| formula | symmetry | case | method | remark | result |
|---|---|---|---|---|---|
| In0.5Ga0.5As/AlAs0.3125Sb0.6875 heterojunction on MgS(001) | - | - | ML-HSE06 with spin–orbit coupling | this method failed a lab check | barrier height for electrons going from the first layer to the second layer 0.35 eV |
| SnIn2ZnP4 | I-42m, No. 121 | - | ML-HSE06+D3 | - | predicted band-gap energy 1.55 eV |
| InSiSe3 | P-31m, No. 162 | F(Se) defect, growth conditions most conducive to defect formation | ML-r2SCAN with HSE06 band edges | further charges may be stable | formation energy with the Fermi level at midgap 0.52 eV |
| AuAg5O4 | I-4, No. 82 | - | ML-r2SCAN meta-GGA | - | predicted band-gap energy 0.32 eV |
| ML WSSe (Se side down) on a Pd (111) electrode | - | - | ML-r2SCAN+rVV10 with HSE06 band edges | this method failed a lab check | φ_Bn 1.27 eV |
| VGe23O48 | C2, No. 5 | - | ML-r2SCAN meta-GGA | - | predicted band-gap energy 1.05 eV |
| glassy GeO2–SiO2–BaO (50 mol% GeO2, 45 mol% SiO2, 5 mol% BaO) | - | - | ML-r2SCAN+rVV10 | a learned potential made the glass | E-modulus 53 GPa |
| In3MgY | I-4m2, No. 119 | interchange of one In atom and one Mg atom, charge: 0 | ML-r2SCAN meta-GGA | - | defect formation energy E_form of a closely spaced antisite pair 0.26 eV |
| C8H2O3Cl2 | C2/c | (110) surface, from the bulk band edges | ML-r2SCAN meta-GGA | - | VBM depth below vacuum 6.26 eV |
| β-Al0.75In0.25GaO3/β-Al1.25In0.5Ga0.25O3 on β-Al0.75In0.25GaO3(010) | - | - | an ML model of a dielectric-dependent hybrid with spin–orbit coupling | this method failed a lab check | barrier height for holes going from the first layer to the second layer 0.17 eV |
| Ag3Rh4MgCa2 | P-4m2, No. 115 | - | ML-r2SCAN meta-GGA | - | ΔE_f -0.17 eV per atom |
| ZnCdS2 | Pna21, No. 33 | Li(Zn) defect | ML-r2SCAN with HSE06 band edges | further charges may be stable | (-/0) CTL above the VBM 0.28 eV |
| BaCu on an a-ZrO2 substrate | - | - | ML-r2SCAN meta-GGA | a learned potential made the glass; this method failed a lab check | effective work function 3.56 eV |
| NaLiCuP | Pmn21 | - | ML-r2SCAN meta-GGA | - | predicted band-gap energy 0.73 eV |
| Sn2Tl3Se12 | I4/mcm, No. 140 | - | ML-r2SCAN+rVV10 | - | ΔE_f -0.27 eV per atom |
| CoDySi2 | Cmcm, No. 63 | - | ML-revTPSS | 4f levels left out | predicted band-gap energy 0.00 eV |
| Bi2Se6O21 | P-1, No. 2 | - | ML-r2SCAN meta-GGA | - | ε(0) 13.5 |
| Si0.5Ge0.5/Si0.46875Ge0.53125 heterojunction on Si(001) | - | - | ML-HSE06 with spin–orbit coupling | this method failed a lab check | barrier height for holes going from the first layer to the second layer -0.03 eV |
| Pd (111) on MgO (001) (rock salt structure) | - | - | ML-r2SCAN+rVV10 with HSE06 band edges | - | φ_Bn 4.13 eV |
| AlFeF6 | Pm, No. 6 | - | ML-r2SCAN+U | without LO-TO splitting | maximum zone-center phonon frequency (no LO-TO splitting) 705 cm-1 |
| glassy HfO2–Al2O3–BaO (65.9 mol% HfO2, 17.6 mol% Al2O3, 16.5 mol% BaO) | - | - | ML-r2SCAN with HSE06's shift | a learned potential made the glass; this method failed a lab check | predicted Tauc-plot optical bandgap 5.65 eV |
| ScPaCo2C3 | P42/mmc | (201) surface | ML-r2SCAN meta-GGA | - | vacuum work function 3.42 eV |
| In0.4375Al0.5625As/Zn0.9375Mg0.0625Se on In0.25Ga0.75As(001) | - | - | ML-HSE06 with spin–orbit coupling | this method failed a lab check | barrier height for holes going from the first layer to the second layer 0.69 eV |
| Cd4Ca5Ge2P12 | P-1, No. 2 | - | ML-r2SCAN meta-GGA | - | shear elastic modulus 33.9 GPa |
| amorphous SiO2/HfO2 with an oxide layer of 50% Gd and 50% Y | - | - | ML-r2SCAN meta-GGA | a learned potential made the glass; this method failed a lab check; the HfO2 is largely crystalline | ΔV_T -0.425 V |
| titanium(III) oxyfluoride (TiOF) | I-42m, No. 121 | - | ML-r2SCAN+U | - | predicted band-gap energy 1.05 eV |
| tetragonal ZrO2 (100) grown on orthorhombic GeSe (100) | - | - | ML-r2SCAN+rVV10 with HSE06 band edges | - | barrier height for holes going from the film to the substrate -3.13 eV |
| glassy Al0.79Ca0.13Si0.08O1.2N0.18 | - | - | ML-r2SCAN meta-GGA | a learned potential made the glass | static dielectric constant ε_0 9.0 |
| glassy HfO2–CaO–TiO2 (76 mol% HfO2, 14 mol% CaO, 10 mol% TiO2) | - | - | ML-r2SCAN with HSE06's shift | a learned potential made the glass; this method failed a lab check | predicted Tauc-plot optical bandgap 4.49 eV |
| GaN (000-1) with a Pt3Pb overlayer | - | - | ML-r2SCAN meta-GGA | - | interface energy E_int 0.41 J/m2 |
| glassy B2O3–Nb2O5–La2O3 (66 mol% B2O3, 19 mol% Nb2O5, 15 mol% La2O3) | - | - | ML-r2SCAN+rVV10 | a learned potential made the glass | material density 3.57 g/cc |
| glassy Y2O3–B2O3–Nb2O5 (47 mol% Y2O3, 34 mol% B2O3, 19 mol% Nb2O5) | - | - | ML-r2SCAN+rVV10 | a learned potential made the glass | E_form -3.28 eV per atom |